According to ML-r2SCAN+rVV10, a film of V (110) on corundum-type In2O3 (11−20) (remark: this method failed a lab check) has a work of separation of 4.29 J/m2.
According to ML-r2SCAN with HSE06 band edges, the ZrRu2/GaAs (001) interface (remark: this method failed a lab check) has a Schottky barrier Φ_n of 0.52 eV.
At the ML-r²SCAN level, B and Y on each other's sites in YBO3 in Pnma (charge: 0) shows a site-exchange energy for two neighboring atoms of 5.67 eV.
According to ML-HSE06, the (11-26) surface of Gd2Te2Se in R-3m (from the bulk band edges) has an ionisation energy of 5.42 eV.
According to ML-HSE06, amorphous Ge13Se87 (remark: a learned potential made the glass) has an estimated band gap excluding tail states of 2.32 eV.
According to ML-r2SCAN+rVV10, the BaZnIn(100) surface in C2/m has a work function Φ of 2.29 eV.
According to ML-r2SCAN+rVV10, CaLaAgSe3 in P-1 has a heat of formation of -1.74 eV per atom.
According to ML-r2SCAN+rVV10, Ag3Sn (100) with a TaC (100) overlayer (remark: this method failed a lab check) has a work of separation of 1.42 J/m2.
At the ML-r²SCAN level, a Mg3Au gate on a-SiO2 (remark: a learned potential made the glass; this method failed a lab check) shows a WF_eff of 3.37 eV.
At the ML-r2SCAN+rVV10 with HSE06 band edges level, XeClF7 (001) (I4/m) covered by Au (111), coincidence cell 2 (remark: this method failed a lab check) shows a Schottky barrier Φ_n of 0.65 eV.
At the ML-r²SCAN level, Rb2SrZnF6 in I4/mmm shows an estimated VBM–CBM gap of 5.61 eV.
According to ML-HSE06, YZr2Bi3O10 in Pnma has a static k value of 47.9.
According to ML-HSE06, a zirconium substitutional on yttrium in LiRb2YSi6O15 in Imma (remark: further charges may be stable) has an acceptor level (0/−1) above E_v of 6.81 eV.
According to ML-r²SCAN, tin dissolved at low concentration in In (indium metal) in P6_3/mmc has a solution energy referenced to the solute's elemental chemical potential of 0.42 eV.
According to ML-r2SCAN on a learned potential's paths, barium vacancy migration in Ba4RuO6 in R-3c (ion charge: 1, path: the easiest) has a diffusion barrier of 1.25 eV.
According to ML-r²SCAN, Cr on Si(111), with segregated Al has an interfacial energy of 0.72 J/m2.
At the ML-r2SCAN+rVV10 level, amorphous Ta0.36Hf0.34Nb0.23Y0.07O2.26 (remark: a learned potential made the glass) shows an energy of formation ΔE_f of -3.26 eV per atom.
According to ML-r2SCAN+rVV10, the (100) surface of Sr2La2Te5 in Cmce has an ionisation energy of 4.87 eV.
At the ML-r²SCAN level, amorphous ZrHfOxNy (Zr:Hf = 58:42, O:N = 61:39) (remark: a learned potential made the glass) shows a low-frequency dielectric constant of 26.8.
At the ML-r2SCAN+D4 level, NiIn2Se3 in P-1 shows a heat of formation of -0.51 eV per atom.
At the ML-r2SCAN+rVV10 level, Zr3GeO8 (001) with a Sb (0001) overlayer (remark: this method failed a lab check) shows a work of separation of 0.34 J/m2.
At the ML-HSE06 level, NiFe8Zr7Te8O48 in C2 shows an estimated VBM–CBM gap of 1.91 eV.
According to ML-r²SCAN, Pt5AsSe3 in Pc has a heat of formation of -0.37 eV per atom.
At the ML model of a learned potential level, amorphous As25Sb11Si9Te55 shows a density of 5.25 g/cc.
According to ML-r²SCAN, amorphous Ti70B22Ta8 oxide (remark: a learned potential made the glass) has a low-frequency dielectric constant of 21.6.
According to ML-r2SCAN+rVV10, Sr2Sb2S5 in P21/c has a hole eff. mass of 0.94 mₑ.
At the ML-r²SCAN level, the RhSn/InAlAs2 (001) interface shows an interfacial energy of 0.88 J/m2.
At the ML-r²SCAN level, W8CoAl in Cmmm shows a bulk modulus B of 282 GPa.
According to an ML model of a dielectric-dependent hybrid with spin–orbit coupling, Ba0.5Sr0.5HfO3/KTaO3 (substrate: KNbO3(001)) (remark: this method failed a lab check) has a ΔE_v (Ba0.5Sr0.5HfO3 relative to KTaO3) of -0.11 eV.
At the ML-r2SCAN+rVV10 level, ZnSb (001) with a trigonal Si3N4 (10-10) overlayer (remark: this method failed a lab check) shows a work of separation of 1.61 J/m2.
According to ML-r2SCAN+rVV10, Zr2Sn2NaTe in P1 has a heat of formation of -0.64 eV per atom.
According to ML-r2SCAN+U, Ba2SrO3 in Fm-3m has a heat of formation of -2.86 eV per atom.